Surrogate-model predictions

formula, functional, remark, ideal work of separation [J/m2]
R-3m RbHoO2(0001) on Pm-3m SrZrO3(110), estimated r2SCAN+rVV10, -, 0.26
hexagonal Hf(10-11)/defect chalcopyrite ZnIn2Se4(100), estimated r2SCAN+rVV10, this method failed a lab check: work of separation, 2.2